Estimates for ideal, clean interfaces

rhombohedral NaNO3(10-14) covered by rhombohedral KBrO3(11-20) by surrogate r2SCAN+rVV10 → work of separation 0.37 J/m²
cubic GeTe(100) covered by rhombohedral Ni3Se2(10-11) by surrogate r2SCAN+rVV10 (remark: this method failed a lab check: work of separation) → work of separation 0.98 J/m²
monoclinic Ni3Sn4(001) covered by Pu2C3-type Y2C3(110) by surrogate r2SCAN+rVV10 → work of separation 1.95 J/m²
cubic GaSb(100) covered by cubic FeNi3(111) by surrogate r2SCAN+rVV10 (remark: this method failed a lab check: work of separation) → work of separation 2.3 J/m²
B-terminated W2B(001)/NiAl(110) interface by surrogate r2SCAN+rVV10 (remark: this method has passed no lab check, and failed one on pairs that react) → work of separation 3.57 J/m²
orthorhombic Ag2BaSnSe4(010) covered by bcc V(111) by surrogate r2SCAN+rVV10 (remark: this method failed a lab check: work of separation) → work of separation 2.84 J/m²
cubic MgAg(111) covered by Td-WTe2(001) by surrogate r2SCAN+rVV10 → work of separation 0.82 J/m²
cubic BaSe(100) covered by orthorhombic Pd3S(110) by surrogate r2SCAN+rVV10 (remark: this method failed a lab check: work of separation) → work of separation 1.33 J/m²
orthorhombic V6Si5(011) covered by fcc Au(111) by surrogate r2SCAN+rVV10 → work of separation 2.78 J/m²
rhombohedral PrAlO3(11-20) covered by cubic ScS(100) by surrogate r2SCAN+rVV10 (remark: this method failed a lab check: work of separation) → work of separation 1.14 J/m²
trigonal CaCd2Sb2(0001) covered by hexagonal TaSi2(0001) by surrogate r2SCAN+rVV10 (remark: this method failed a lab check: work of separation) → work of separation 1.71 J/m²
hexagonal MoS2(0001) covered by α-Ti3SiC2(0001) by surrogate r2SCAN+rVV10 (remark: this method failed a lab check: work of separation) → work of separation 3.01 J/m²